Surrogate-model predictions for real and hypothetical materials (not simulated directly):

Calculations on SrPd2Al3 (P6/mmm, no. 191) with ML-r²SCAN yield a universal anisotropic index of 0.086.